Approximate values from a learned model (not simulated directly).

Q: What does ML-r²SCAN+rVV10 shifted to the HSE06 gap give for SnSb4Te7 (P-3m1)?
A: The refractive index at 589 nm (across c) is 4.45.

Task: estimate the ML-r²SCAN+rVV10 shifted to the HSE06 gap result for AcPS₄ (I4₁/amd, tetragonal).
Answer: refractive index at 589 nm (across c) 2.27

Q: What does ML-r²SCAN shifted to the HSE06 gap give for BaRuF₆ (R3̄m, rhombohedral)?
A: The refractive index at 589 nm (across c) is 1.66.

Q: What does ML-r²SCAN+U shifted to the HSE06 gap give for CsHgCl3 (P63/mmc)?
A: The refractive index at 589 nm (across c) is 1.88.

Q: What does ML-r²SCAN+rVV10 shifted to the HSE06 gap give for KAg₂LuBr₆ (R3, rhombohedral)?
A: The refractive index at 589 nm (across c) is 1.97.

Q: What does ML-r²SCAN shifted to the HSE06 gap give for vanadium(II) selenide (P6₃/mmc, hexagonal)?
A: The refractive index at 589 nm (across c) is 3.07.

Q: What does ML-r²SCAN shifted to the HSE06 gap give for SrIn₂Se₄ (I4₁, tetragonal)?
A: The refractive index at 589 nm (across c) is 2.67.

Task: estimate the ML-r²SCAN shifted to the HSE06 gap result for Ag₃Bi₃ZrO₈ (R3̄m, rhombohedral).
Answer: refractive index at 589 nm (across c) 2.56

Task: estimate the ML-r²SCAN+rVV10 shifted to the HSE06 gap result for ordered MgTe₀.₂₅Se₀.₇₅ (I4̄2m, tetragonal).
Answer: refractive index at 589 nm (across c) 2.24

Q: What does ML-r²SCAN shifted to the HSE06 gap with spin–orbit coupling give for CsNaAl2Cl8 (R-3)?
A: The refractive index at 589 nm (across c) is 1.66.

Task: estimate the ML-r²SCAN+rVV10 shifted to the HSE06 gap result for KGdTe₂ (R3̄m, rhombohedral).
Answer: refractive index at 589 nm (across c) 2.96

Q: What does ML-r²SCAN+rVV10 shifted to the HSE06 gap give for Cs₂ReI₂Cl₄ (I4/mmm, tetragonal)?
A: The refractive index at 589 nm (across c) is 2.02.

Q: What does ML-r²SCAN+rVV10 shifted to the HSE06 gap give for Bi2Sb2S3Se3 (R3m)?
A: The refractive index at 589 nm (across c) is 5.62.

Q: What does ML-r²SCAN+U+rVV10 shifted to the HSE06 gap give for RuVCl6 (P-31c)?
A: The refractive index at 589 nm (across c) is 2.35.

Q: What does ML-r²SCAN shifted to the HSE06 gap with spin–orbit coupling give for Cu₃Bi₃ZrSe₈ (R3̄m, rhombohedral)?
A: The refractive index at 589 nm (across c) is 5.00.

Q: What does ML-r²SCAN shifted to the HSE06 gap give for Li₃KTaN₃ (R3̄, rhombohedral)?
A: The refractive index at 589 nm (across c) is 2.23.